According to ML-r2SCAN, the interchange of one Sn atom and one Se atom in BaSnSeO6 (P-6c2, #188) (charge: 0) has an energy to exchange two nearby atoms of 1.04 eV.
According to ML-r2SCAN+rVV10, amorphous Ta2O5/Nb2O5-doped HfO2 (16.1 mol% Ta2O5 and 8.1 mol% Nb2O5) (remark: a learned potential made the glass) has a Young's modulus of 124 GPa.
At the ML-HSE06 level, a C-for-Bi substitution in Ca5Bi3F (I4/mcm, #140) (remark: further charges may be stable) shows a transition level above valence band (0/-1) of 0.00 eV.
According to ML-r2SCAN+rVV10 with HSE06 band edges, single-layer phosphorene supported on titanium(11-20) (remark: this method failed a lab check) has an electron barrier of 1.13 eV.
At the ML-r2SCAN level, amorphous Ni75Zr15Cu10 (remark: a learned potential made the glass) shows a formation energy of -0.12 eV/atom.
According to ML-r2SCANh, ZrH12C11O10 (I4/mmm) has a static permittivity of 4.90.
At the ML-r2SCAN+rVV10 level, a CuZn(110) coating on Pd-terminated delafossite-type PdCoO2(0001) (remark: this method failed a lab check) shows a work of separation of 4.42 J/m².
At the ML-r2SCAN level, AuSn on InP(001) shows an interface energy of 0.62 J/m².
According to ML-r2SCAN, from the Fermi surface, Au3GeBi2 (Imm2, #44) has a mean plasma frequency of 5.97 eV.
At the ML-r2SCAN with HSE06 band edges level, a Cr-for-Y substitution in NdY3V4O16 (I41/amd, #141) (remark: further charges may be stable; 4f levels left out) shows a transition level above valence band (+1/0) of 1.56 eV.
At the ML-r2SCAN+rVV10 level, bilayer Ac2GeI2 (group 166) (remark: this method failed a lab check) shows a work of separation of 0.196 J/m².
According to ML-r2SCAN+rVV10 with HSE06 band edges, a film of silica(001) [P41212] on yttrium phosphate (110) [I41/amd], coincidence cell 2 has a valence offset (film less substrate) of -0.03 eV.
At the ML-r2SCAN level, the (310) surface of Ba12SrAg6 (Im-3, #204) shows a surface energy of 0.38 J/m².
At the ML-r2SCAN+rVV10 with HSE06 band edges level, single-layer hafnium diselenide supported on titanium nitride (100) (remark: this method failed a lab check) shows an electron barrier of 0.14 eV.
At the ML-r2SCAN level, Y3FePd4 (P4/mmm, #123) shows an energy of formation of -0.68 eV per atom.
According to ML-r2SCAN+rVV10 with HSE06 band edges, Cmcm ScGe2(010) on Cc Ga2Se3(010) (remark: this method failed a lab check) has an electron barrier of 0.71 eV.
According to ML-r2SCAN+rVV10 with HSE06 band edges, a film of palladium diselenide (001) [Pbca] on Bi2GeTe4(0001) [R-3m] has a valence offset (film less substrate) of 0.18 eV.
At the ML-r2SCAN+rVV10 level, C2/m NbAs2(001) on Fm-3m Co2FeAl(100) (remark: this method failed a lab check) shows a work of separation of 4.04 J/m².
At the ML-r2SCAN with HSE06's shift level, amorphous Si0.86Ti0.14O0.4N1.07 (remark: a learned potential made the glass; this method failed a lab check) shows a predicted Tauc gap of 3.41 eV.
According to ML-r2SCAN, Al2H3F3 (P1) has a bulk modulus of 54 GPa.
According to ML-r2SCAN, amorphous Sc2O3-SrO-MgO (30.9 mol% MgO and 23.5 mol% Sc2O3, balance SrO) (remark: a learned potential made the glass) has a predicted gap with tail states of 3.59 eV.
According to ML-r2SCAN with HSE06 band edges, a film of VRh on 4H-SiC(0001) (remark: this method failed a lab check) has an electron barrier of 1.34 eV.
According to an ML model of a dielectric-dependent hybrid+SOC, the junction between BaZr0.5Ti0.5O3 and calcium stannate, coherently strained to (001)-oriented K0.5Ag0.5Ta0.75Sb0.25O3 (remark: this method failed a lab check) has a hole barrier from the first layer into the second of 0.70 eV.
At the ML-r2SCAN+rVV10 level, a ditantalum boride (001) [I4/mcm]/copper gallium diselenide (101) [I-42d] junction (remark: this method failed a lab check) shows a work of separation of 2.70 J/m².
According to ML-r2SCAN with HSE06 band edges, Si on Ga's site in BiGaIr2S6 (P21/m) (remark: further charges may be stable) has a transition level above valence band (+1/0) of 1.60 eV.
At the ML-r2SCAN+rVV10 level, a BiTi8O7(010) [Cmmm]/indium antimonide (110) [F-43m] junction (remark: this method failed a lab check) shows a work of separation of 0.86 J/m².
At the ML-r2SCAN with HSE06's shift level, amorphous Si48Te35Se17 (remark: a learned potential made the glass; this method failed a lab check) shows a predicted Tauc gap of 1.40 eV.
According to ML-r2SCAN+rVV10 with HSE06 band edges, a film of sodium fluoride (100) [Fm-3m] on calcium fluoride (110) [Fm-3m], coincidence cell 2 has a valence offset (film less substrate) of 0.24 eV.
According to ML-PBEsol, Cu6BeS2 (P-4m2) has a predicted band gap of 0.00 eV.
According to ML-r2SCAN, WPd4Pt7 (P-1) has a plasma frequency of 3.64 eV.
According to ML-r2SCAN, the (110) surface of Ta3As4 (I-43d, #220) has a work function of 4.47 eV.
At the ML-r2SCAN level, the interchange of one Au atom and one Al atom in Ni4AuAl3 (P21/m, #11) (charge: 0) shows an energy to exchange two nearby atoms of 0.67 eV.